All values below are estimates from a machine-learned model of what the named method would give, not calculations or measurements. Some random noise has been added.

For reference, the estimated DFT-HSE06 association energy (> 0 is attractive) for neutral defects for a pair made of a Bi substitutional on Se and the Li interstitial ($\mathrm{Bi_{Se}}$–$\mathrm{Li_{i}}$) in zinc-blende ZnSe (F-43m) is about 2.2 eV.
Estimated DFT-HSE06 predicts the E_b (neutral defects, energy cost of separating the pair) for a H atom occupying an As lattice site neighboring a vanadium atom occupying a Ga lattice site in CuAu-type GaInAs2 (an ordered alloy) to be about 0.47 eV.
According to estimated DFT-r2SCAN, the interface segregation energy (referenced to the dopant inside the semiconductor, negative if the best interface site attracts it) for substitutional Zn on the Si site at the NiGe/Si(100) interface (remark: an idealized interface) equals -1.33 eV.
Estimated DFT-r2SCAN puts the segregation energy for La0.9Ga0.1O1.5 on SiGe(100) with one S atom in place of a host Si atom at the interface (remark: an idealized interface; a learned potential made the glass) at about -1.4 eV.
Within the estimated DFT-r2SCAN approximation, the relaxed separation energy per unit area for Nb(110) deposited over a sheet density of 6.5e14 B atoms per cm² on Ti-terminated Ti2AlN(0001) (remark: not checked against measurements) takes the value 5.4 J m-2.
When the bismuth-fluorine pair (Bi_Si–F_Ge) in zinc-blende Si0.5Ge0.5 (compositionally ordered alloy) is treated with estimated DFT-HSE06, the binding energy of the complex (positive means attraction) for neutral defects is 1.6 eV.
